Within ML-r2SCAN, Hf4GeSe9 (#166) is found to have a bulk modulus K of 25.9 GPa. Within ML-r2SCAN, La4MnGe8 (Cm) is found to have a bulk modulus K of 66 GPa. Ra2P2O7 (#62) was studied in ML-r2SCAN, where its bulk modulus K equals 53 GPa. Within ML-r2SCAN, Ce3Ti2TlCu4S11 (P21/c) is found to have a bulk modulus K of 55 GPa. Co3Si5 (#118) was studied in ML-r2SCAN, where its bulk modulus K equals 203 GPa. Au4Rh3InC2 (#155) was studied in ML-r²SCAN+rVV10, where its bulk modulus K equals 184 GPa. KCu3Ni3GaP8O28 (#1) was studied in ML-r²SCAN+U, where its bulk modulus K equals 100 GPa. Ga4CdSb4O (#44) was studied in ML-r²SCAN+rVV10, where its bulk modulus K equals 58 GPa. Ba6ZnGe6Bi3As2 (#31) was studied in ML-r2SCAN, where its bulk modulus K equals 36.2 GPa. Within ML-r²SCAN+rVV10, InH16C11N4F8 (P-1) is found to have a bulk modulus K of 19.3 GPa. Hf8Ba16S35 (#5) was studied in ML-r²SCAN+rVV10, where its bulk modulus K equals 54 GPa. Within ML-r2SCAN, PdBiCu3S5 (#156) is found to have a bulk modulus K of 83 GPa. Cu3BiO4 (#14) was studied in ML-r²SCAN+rVV10, where its bulk modulus K equals 93 GPa. Ag3Y3TeSe8 (#166) was studied in ML-r2SCAN, where its bulk modulus K equals 50.8 GPa. Within ML-r2SCAN, VTl2Mn3As5Se10 (#174) is found to have a bulk modulus K of 22.6 GPa. Within ML-r²SCAN+rVV10, BiIn3Mg (#2) is found to have a bulk modulus K of 41.4 GPa.